Estimated by a model fitted to DFT

Within estimated r2SCAN, interstitially diffusing Ge in charge state -2 in Al2O3 (C2/m) (θ-phase) is found to have a migration barrier of 0.7 eV.

A single Cd atom replacing La directly beside a single Hf atom replacing Al in rhombohedral LaAlO3 (R-3c) was studied in ML-predicted HSE06 (remark: shallow levels aren't counted), where its transition level above valence band (+2/+1) equals 0.2 eV.

Cr migration by the interstitial mechanism in Si (Fd-3m) (diamond-cubic, charge +3) was studied in ML-estimated r2SCAN, where its activation energy for migration equals 1.29 eV.

A complex of Ag replacing a Zn atom and a C_Zn substitution in zinc-blende ZnS (F-43m) was studied in ML-predicted HSE06, where its reaction energy gain for Ag_Zn(0) + C_Zn(+2) → Ag_Zn–C_Zn(+2) equals 0.57 eV.

A complex of P on the Ga site and Sn replacing a Ga atom in wurtzite GaN was studied in estimated HSE06, where its complex binding energy, P_Ga(0) + Sn_Ga(+1) → P_Ga–Sn_Ga(+1) equals 0.45 eV.

The Ta_Hf-Mn_i pair in HfSiO4 (I41/amd) was studied in ML-estimated HSE06, where its association energy for Ta_Hf(+1) + Mn_i(+1) → Ta_Hf–Mn_i(+2) equals 0.05 eV.

A complex of substitutional Ge on the Si sublattice and an O atom occupying a C site in 3C-SiC was studied in surrogate HSE06, where its stabilization energy of the pair in Ge_Si(0) + O_C(0) → Ge_Si–O_C(0) equals 0.31 eV.

Within estimated HSE06, Ca on In's site next to Sc on In's site in c-In2O3 is found to have a binding energy with pair and constituents neutral of 0.34 eV.

Within ML-HSE06, the F_i defect next to Fe substituting for Hf in monoclinic HfO2 is found to have a binding energy with the Fermi level at the host's own trapped hole's level of 0.04 eV.

Within surrogate HSE06, Sn at a Si site next to a K_i interstitial in α-quartz SiO2 is found to have a binding energy, neutral complex from neutral partners of 2.67 eV.

Within ML-estimated HSE06, the Li interstitial directly beside an interstitial Li atom in germanium is found to have a Fermi-level-dependent binding energy at the conduction band's bottom of 0 eV.

O migration by the vacancy mechanism in C (Fd-3m) (diamond-cubic, on C's site, paired with a vacancy of C, charge +1) was studied in surrogate r2SCAN, where its migration barrier equals 6.32 eV.

Fe atom at an interstitial site, q = +3 in YOF (R-3m) (rhombohedral) was studied in surrogate r2SCAN, where its migration barrier equals 2.12 eV.

Substitutional Cu on the B site and one Cl atom in place of a host N atom on neighbouring sites in c-BN was studied in ML-estimated HSE06, where its Fermi-level-dependent binding energy at the conduction band's bottom equals 2.15 eV.

Within ML-estimated HSE06, a single La atom replacing In and an interstitial H atom side by side in zinc-blende InP (F-43m) (remark: shallow levels aren't counted) is found to have a +1/-1 thermodynamic level (from VBM) of 1.34 eV.

Within ML-predicted HSE06, Al on the Ga site paired with substitutional Te on the As sublattice in zinc-blende GaAs (F-43m) is found to have a binding energy when E_F lies at the conduction band's bottom of -0.01 eV.

One Cl atom in an interstitial position adjacent to one W atom in place of a host Al atom in w-AlN was studied in estimated HSE06 (remark: shallow levels aren't counted), where its ε(+2/+1) measured down from the conduction band edge equals 3.32 eV.

Interstitial Be beside a Zn atom occupying a Zr site in monoclinic ZrO2 (P21/c) was studied in ML-estimated HSE06, where its E_B (neutral) equals 8.01 eV.

Within ML-predicted HSE06, F at a S site next to Si in place of one S atom in 2H-MoS2 (P63/mmc) is found to have a Fermi-level-dependent binding energy at the valence band's top of 0.25 eV.

Within ML-predicted HSE06, one Cu atom in an interstitial position adjacent to a vacancy left by a missing Te atom in zinc-blende ZnTe is found to have a stabilization energy of the pair in v_Te(0) + Cu_i(-1) → v_Te–Cu_i(-1) of 0.95 eV.

Cu on Be's site next to a vacancy of Be in wurtzite BeO (P63mc) was studied in estimated HSE06, where its complex binding energy for total charge 0 equals 0.95 eV.

Within surrogate r2SCAN, Te(i)(0) in rock-salt MgO is found to have a rate-limiting migration barrier of 1.02 eV.

A complex of interstitial C and an extra, interstitial O atom in hexagonal La2O3 was studied in ML-HSE06, where its binding energy (positive if they attract) (C_i(0) + O_i(-2) → C_i–O_i(-2)) equals 0.59 eV.

An extra K atom between lattice sites as a nearest neighbour of Re on the Sc sublattice in cubic Sc2O3 (Ia-3) was studied in ML-predicted HSE06 (remark: shallow levels aren't counted), where its ε(-1/-2) above the valence band maximum equals 5.41 eV.